Within ML-RPBE, the (101) face of lanthanum copper gold antimonide (La₄Cu₂AuSb₈) (I-42m) is found to have an adsorption energy of OH calculated with the RPBE functional of -1.01 eV.
The (130) face of titanium copper carbide (Ti₄CuC₂) (Cmcm) was studied in ML-r²SCAN, where its H adsorption energy (r2SCAN) equals -1.30 eV.
Within an ML model of the study of adsorption in HSE06 (starting from r2SCAN's structures), an intermetallic AlAg₂Gd₂(30-1) slab (C2) is found to have a HSE06 ΔE_ads(H) of -0.83 eV.
a V₃Se₂O₁₂(010) slab (Pbcn) was studied in ML-RPBE, where its E_ads(H) from RPBE equals -0.78 eV.
The (100) face of bismuth palladium germanide (Bi₃PdGe₇) (P2₁/m) was studied in ML-RPBE, where its E_ads(N) from RPBE equals 0.98 eV.
Within ML-RPBE, an intermetallic Fe₂Rh₄ZnGa(20-1) slab (Pm) is found to have an E_ads(H) from RPBE of -0.47 eV.
Within ML-r²SCAN, the (100) face of zinc beryllium telluride (Zn₃BeTe₄) (P-43m) is found to have a CO adsorption energy (r2SCAN) of -0.51 eV.
The (011) surface of K2Fe3O7 (P-1) was studied in ML-RPBE, where its E_ads(H) from RPBE equals -1.43 eV.
Within ML-RPBE, an intermetallic Y₃Mg₃PdAu₂(10-10) slab (P-62m) is found to have an E_ads(H) from RPBE of -0.68 eV.
The (131) face of tantalum niobium carbide (TaNb₅C₄) (C2/m) was studied in an ML model of the study of adsorption in HSE06+D4 (starting from r2SCAN's structures), where its hydrogen adsorption energy E_ads at the HSE06-D4 level equals -1.33 eV.
Within ML-RPBE, an intermetallic Pr₄OsTl(110) slab (F-43m) is found to have an E_ads(N) from RPBE of -1.75 eV.
Within an ML model of the study of adsorption in HSE06 (starting from r2SCAN+rVV10's structures), the (001) surface of Ta5N4 (I4/m) is found to have a HSE06 ΔE_ads(O) of -1.70 eV.
a Co₂SiB₂(014) slab (Pmmm) was studied in an ML model of the study of adsorption in HSE06 (starting from r2SCAN's structures), where its HSE06 ΔE_ads(H) equals -0.50 eV.
Within ML-r²SCAN, an intermetallic TaNiIrPt(112) slab (I-4m2) is found to have a H adsorption energy (r2SCAN) of -0.71 eV.
Within ML-RPBE, a Na₂ZnGeS₄(001) slab (I-42m) is found to have an E_ads(H) from RPBE of 1.34 eV.
The (10-10) face of gallium platinum carbide (GaPt₃C₂) (P6₃/mmc) was studied in an ML model of the study of adsorption in HSE06+D4 (starting from r2SCAN's structures), where its hydrogen adsorption energy E_ads at the HSE06-D4 level equals -0.67 eV.